According to ML-r²SCAN+rVV10, Sr3Pt2Sb4 (space group C2/m, no. 12) has a lowest of the three principal unscreened plasma energies of 1.6 eV.
According to ML-r²SCAN, Tb4Al2NiIr (space group Pmm2, no. 25) has a Poisson's ratio (μ) of 0.33.
According to ML-r²SCAN, W2Co3Sb (space group P63/mmc) has a 11 component of the elastic stiffness tensor in Voigt notation of 390 GPa.
According to ML-r²SCAN, against HSE06's band edges, interstitial O in KTaO3 (space group R-3) has a distance of the deepest charge transition level from the closer band edge of 2.5 eV.
At the ML-r²SCAN level, Mg2PtSi (space group P63/mmc) shows a phonon free energy F_ph(50 K) of 40 meV atom⁻¹.
At the ML-HSE level, Mn3Ru2Bi(PO4)6 (space group P1, no. 1) shows a predicted band gap in the presence of spin-orbit coupling of 1.2 eV.
At the ML-r²SCAN level, Nb3S5 (space group P1, no. 1) shows an avg. Im ε_inter for λ from 800 to 2500 nm of 9.
At the ML-r²SCAN+rVV10 level, InGaTe3 (space group Cc) shows a θ_D (from mean phonon frequency) of 220 K.